Output of a DFT surrogate for known or invented materials (not first-principles results):

Q: What does ML-HSE06 hybrid DFT give for the (010) surface of In2Te3Se2 (Cc) (from the bulk band edges)?
A: The IP is 5.66 eV.

Q: What does ML-HSE06 hybrid DFT give for the (001) surface of Zn3O(SO4)2 (P21/m) (from the bulk band edges)?
A: The IP is 8.68 eV.

Task: estimate the ML-HSE06 hybrid DFT result for the (001) surface of BaCrSeO6 (C2) (from the bulk band edges).
Answer: IP 4.05 eV

Task: estimate the ML-r2SCAN meta-GGA result for the (001) surface of ordered Hg0.5Zn0.5Te (P-4m2) (from the bulk band edges).
Answer: IP 4.91 eV

Task: estimate the ML-r2SCAN meta-GGA result for the (001) surface of Y9Al7Zn13S37 (P2_1) (from the bulk band edges).
Answer: IP 6.44 eV

Q: What does ML-HSE06 hybrid DFT give for the (210) surface of K2MoS4 (Pnma) (from the bulk band edges)?
A: The IP is 6.13 eV.

Task: estimate the ML-r²SCAN+rVV10 result for the (011) surface of Mg4Hg2Te3Se3 (Ibam) (from the bulk band edges).
Answer: IP 5.86 eV

Q: What does ML-r2SCAN meta-GGA give for the (001) surface of Fr2TlF5 (P4/mmm) (from the bulk band edges)?
A: The IP is 6.16 eV.